Machine-learning estimates, not calculations

## cubic Sc2O3 (space group Ia-3), complex of a C_O substitution and F replacing an O atom
estimated HSE06 results
binding energy (positive if they attract) (C_O(+2) + F_O(+1) → C_O–F_O(+3)): -0.26 eV

## wurtzite GaN, selenium in place of one nitrogen atom beside substitutional sulfur on the nitrogen sublattice
ML-HSE06 results
reaction energy gain for S_N(+1) + Se_N(+1) → S_N–Se_N(+2): -0.46 eV

## zinc-blende InP, V_In-Cu_i pair
ML-HSE06 results
binding energy (positive if they attract) (v_In(-1) + Cu_i(+1) → v_In–Cu_i(0)): 1.14 eV

## zinc-blende ZnS, Y-on-Zn substitution adjacent to one Be atom in place of a host Zn atom
ML-estimated HSE06 results
binding energy for E_F pinned at the valence band's top: 0.19 eV

## diamond, extra, interstitial cobalt atom beside an Al_C substitution
ML-estimated HSE06 results
binding energy at E_F = the conduction band's bottom: 0.23 eV

## tetragonal ZrO2, interstitial Ge atoms [+2]
estimated r2SCAN results
hopping barrier for long-range diffusion: 1.89 eV

## SnO, Cr interstitial in the +3 charge state, tetragonal
ML-r2SCAN results
hopping barrier for long-range diffusion: 1.06 eV

## 4H-SiC (space group P63mc), Nb on C's site next to interstitial C
surrogate HSE06 results
remark: shallow levels aren't counted
transition level above valence band (0/-1): 2.02 eV

## m-HfO2, La on Hf's site next to P on O's site
ML-estimated HSE06 results
binding energy of the pair in charge state +4: 1.66 eV

## germanium, H at an interstitial site adjacent to a single Zn atom replacing Ge
estimated HSE06 results
binding energy (positive if they attract) (Fermi level at the conduction band's bottom): 0.5 eV

## bixbyite Y2O3, single Ta atom replacing Y in the first coordination shell of La on the Y sublattice
estimated HSE06 results
binding energy associated with La_Y(0) + Ta_Y(-2) → La_Y–Ta_Y(-2): 0.26 eV

## tetragonal SrTiO3, Ca_Sr-Na_Sr pair
ML-HSE06 results
binding energy (positive if they attract) (between neutral defects): -0.18 eV